Machine-learning estimates, not calculations

Q: What does surrogate r2SCAN+rVV10 give for I41/amd Sn(100) on C2/m NbTe2(20-1)?
A: The separation work is 0.52 J/m^2.

Task: estimate the surrogate r2SCAN+rVV10 result for monoclinic MoO2 (010) covered by cubic Laves phase PrPt2 (111).
Answer: separation work 3.07 J/m^2

Task: estimate the surrogate r2SCAN+rVV10 result for P42/n Hf3Ge(100) on Pna21 CdP2(100) (remark: this method failed a lab check: work of separation).
Answer: separation work 2.33 J/m^2

Task: estimate the surrogate r2SCAN+rVV10 result for Fm-3m Ag(110) on R-3m Sr2NI(0001) (remark: this method failed a lab check: work of separation).
Answer: separation work 0.36 J/m^2

Q: What does surrogate r2SCAN+rVV10 give for I-42d ZnSnP2(100) on Fd-3m Ge(100)?
A: The separation work is 1.37 J/m^2.

Task: estimate the surrogate r2SCAN+rVV10 result for La (001) on a TaN-terminated Ta2N (10−11) substrate (remark: this method has passed no lab check, and failed one on pairs that react).
Answer: ideal work of separation (W_sep) 2.51 J/m^2

Task: estimate the surrogate r2SCAN+rVV10 result for I41/amd ZrSiO4(100) on Fm-3m PbS(110).
Answer: separation work 0.87 J/m^2

Task: estimate the surrogate r2SCAN+rVV10 result for tetragonal AlInP2 (001) [zincblende (100)] covered by rhombohedral CaUO4 (01-12).
Answer: separation work 0.64 J/m^2

Task: estimate the surrogate r2SCAN+rVV10 result for orthorhombic ZrSi (001) covered by cubic LuRh2 (110).
Answer: separation work 4.35 J/m^2

Task: estimate the surrogate r2SCAN+rVV10 result for fluorite CaF2 (110) covered by monoclinic Bi2In4S9 (100).
Answer: separation work 0.37 J/m^2

Task: estimate the surrogate r2SCAN+rVV10 result for Tl (0001) on an YAlO3 (010) substrate (remark: this method failed a lab check: a work of adhesion's change between two substrates).
Answer: ideal work of separation (W_sep) 1.11 J/m^2

Q: What does surrogate r2SCAN+rVV10 give for orthorhombic SiSe2 (010) covered by C49 ZrSi2 (010) (remark: this method failed a lab check: work of separation)?
A: The separation work is 1.28 J/m^2.